Learned estimates of DFT results for materials that may not exist

crystal  functional  interface energy [J/m2]
Ta5B6 on 4H-SiC(0001)  ML-r²SCAN  2.4
GaN(0001)–Au3In interface  ML-r²SCAN  1.0
GaN(0001)–Bi interface  ML-r²SCAN  1.4
InGaAs2(001)–LaRh3 interface  ML-r²SCAN  -0.5
Bi on InAs(001)  ML-r²SCAN  0.5
AlAs(001)–RhAs interface  ML-r²SCAN  0.8
ScPt3 on InGaAs2(001)  ML-r²SCAN  0.7
BAs(110)–PdSn4 interface  ML-r²SCAN  1.0
Ge(110)–AuSn interface  ML-r²SCAN  0.6
3C-SiC(001)–MoPt2Si3 interface  ML-r²SCAN  1.2
BAs(110)–Pt7Cu interface  ML-r²SCAN  0.3
AlGaSb2(001)–Er5Si3 interface  ML-r²SCAN  -0.2
InP(001)–FeB4 interface  ML-r²SCAN  1.7
In2AsP(001)–Sc2Pt interface  ML-r²SCAN  -0.7
ZnO(0001)–Tl interface  ML-r²SCAN  1.0
O-terminated diamond(110)–Nb4N5 interface  ML-r²SCAN  -1.5
GaSb(001)–Nb3Ir interface  ML-r²SCAN  0.9
4H-SiC(0001)–TiPdGe interface  ML-r²SCAN  1.3
Ga2AsSb(001)–ZrCu5 interface  ML-r²SCAN  0.5
Ga2AsP(110)–NiSb interface  ML-r²SCAN  0.9
ZnO(0001)–FeAl interface  ML-r²SCAN  -2.6
ZnO(0001)–Ta2Ni interface  ML-r²SCAN  -2.0
AlGaSb2(001)–MgGa2 interface  ML-r²SCAN  0.5
In2AsP(001)–La5Si3 interface  ML-r²SCAN  -1.6
Ga2AsSb(001)–TiRh3 interface  ML-r²SCAN  0.3
IrGe on AlGaN2(10-10)  ML-r²SCAN  1.8
InGaP2(001)–ErGa2 interface  ML-r²SCAN  0.0
AlN(10-10)–Au interface  ML-r²SCAN  2.0
SiGe(110)–CaGe interface  ML-r²SCAN  0.6
Cr3Si on InAs(110)  ML-r²SCAN  2.0
AlP(001)–Au2Pb interface  ML-r²SCAN  0.6
diamond(110)–YSe interface  ML-r²SCAN  3.9